Predictions of a model fitted to DFT for materials that may not exist.

We ran ML-r2SCAN on TmO_x-inserted amorphous SiO2/HfO2 at a cation dose of 3.6×10¹⁴ cm⁻² (remark: a learned potential made the glass; this method failed a lab check; the HfO2 is largely crystalline) and found that its ΔVT is -0.24 V.
We ran ML-r²SCAN+rVV10 on PbInI2Cl [C2/c] and found that its conduction-band effective mass is 0.4 mₑ.
When CaMgV2O4 [R-3m] is calculated with ML-r²SCAN+U and HSE06, the electronic dielectric constant is 4.3.
We ran ML-r²SCAN+rVV10 on a (101)-oriented SrHgTe2 surface [P2_1/c] and found that its surface energy σ is 0.4 J/m^2.
When Ta3Mo4Sb [R3] is calculated with ML-HSE06, the estimated bandgap energy is 0.0 eV.
When CrO3 [P2_1/m] is calculated with ML-r²SCAN+rVV10, the direction-averaged coefficient of linear thermal expansion (CLTE) at 300 K is 22 ×10⁻⁶ K⁻¹.
When BaSrAg4Si2S8 [P222] is calculated with ML-r²SCAN+rVV10, the mh* is 0.5 mₑ.
We ran ML-r2SCAN on the (051) surface of NbCuZnGa [Pmmm] and found that its surface energy σ is 2.1 J/m^2.